* AsSbTeSe glass (atomic ratio As:Sb:Te:Se = 34:31:14:21): an ML model of a learned potential specific mass 5.36 g/cm3
* Pu5H5N3S3 in C2/c, (10-1) surface: ML-r²SCAN+rVV10 ionization energy 4.26 eV
* Tl3Sr2Sn5 in Ibam, (110) surface: ML-r2SCAN work function 3.61 eV
* CrSr₂N₃ in #2, N-site C (C_N): ML-r²SCAN with HSE06 band edges (remark: further charges may be stable) acceptor ionization energy (-1/0) 1.30 eV
* ordered Zr₃Ga₃.₅Al₆.₅ in #65: ML-r2SCAN formation energy per atom -0.47 eV atom⁻¹
* Hf₃Si₃NiP₂ in #189: ML-r2SCAN plasma frequency 3.23 eV
* Sb₂O₂F₃ in #15, (1 1 0) face, from the bulk band edges: ML-r2SCAN ionization energy 6.55 eV
* ordered Mg₀.₅Zn₀.₅Te in #115, Te-site Nd (Nd_Te): ML-r²SCAN+rVV10 with HSE06 band edges (remark: further charges may be stable; 4f levels left out) acceptor ionization energy (-1/0) 1.79 eV